Machine-learning estimates for known or invented materials:

With ML-r²SCAN, we obtain for a (02-21)-oriented surface of rhombohedral Y2Co3Si in R-3m a work function of 3.2 eV.

Calculations on NiSi35C36 in P3m1 with ML-r²SCAN yield a shear modulus of 181 GPa.

With ML-r2SCAN+rVV10 with HSE06 band edges, we obtain for the TiO2(112) (I41/amd)/InAs(100) (F-43m) heterojunction a valence offset (film less substrate) of -3.3 eV.

With ML-HSE, we obtain for a S_O center in hexagonal BeO in P63mc (remark: further charges may be stable) a transition level above valence band (+1/0) of 1.8 eV.

With ML-r2SCAN+U, we obtain for SrMgIn2Mo2F12 in P312 a hole mass of 2.9 m_e.

With ML-r2SCAN+rVV10, we obtain for a-As22Ge24Se54 (remark: a learned potential made the glass) a density of 4.4 g/cm³.

With ML-r2SCAN+rVV10 with HSE06 band edges, we obtain for the Cu3VS4(110) (P-43m)/ZnSiAs2(110) (I-42d) heterojunction a valence offset (film less substrate) of -0.4 eV.

Calculations on amorphous Si32Sb12Se56 with ML-r2SCAN+rVV10 (remark: a learned potential made the glass) yield a formation energy of -0.3 eV/atom.

With ML-r²SCAN, we obtain for orthorhombic YPa3ZnSi4 in Cmcm a shear modulus of 68 GPa.

Calculations on a Cd0.9375Mg0.0625S0.875Te0.125/Zn0.1875Cd0.8125S0.375Se0.625 heterostructure, strained to CdS0.125Te0.875 (001) with ML-HSE06 with spin–orbit coupling (remark: this method failed a lab check) yield a hole barrier from the first layer into the second of 0.0 eV.

Calculations on rhombohedral LaHICl in R3m with ML-r2SCAN+rVV10 yield a hole mass of 2.0 m_e.

Calculations on amorphous 43.6Y2O3–25.6CaO–24.1ZrO2–6.8B2O3 (mol%) with ML-r2SCAN+rVV10 (remark: a learned potential made the glass) yield a density of 4.7 g/cm³.